crystal & space group & theory & elastic modulus [GPa] \\
\hline
Tb$_{2}$ZrCd$_{5}$TeSe$_{9}$ & P2/c, #13 & ML-r2SCAN & 66 \\